Estimated by a model fitted to DFT

MgI2 (0001) with a FePt (100) overlayer was studied in estimated r²SCAN+rVV10 (remark: this method failed a lab check: work of separation), where its W_sep equals 0.46 J/m2.